Estimates for ideal, clean interfaces

At the ML-predicted r²SCAN+rVV10 level, ZrTe2(0001) grown on LuPd(111) shows a work of separation per unit area of 1.4 J/m².

At the ML-predicted r²SCAN+rVV10 level, MgB2(10-11) grown on MgGeP2(101) (remark: this method failed a lab check: work of separation) shows a work of separation per unit area of 1.4 J/m².